- interface of In0.0625Ga0.9375As with In0.125Al0.375Ga0.5As (substrate: GaAs(001)): ML-HSE06 with spin–orbit coupling (remark: this method failed a lab check) electron barrier from In0.0625Ga0.9375As into In0.125Al0.375Ga0.5As 0.31 eV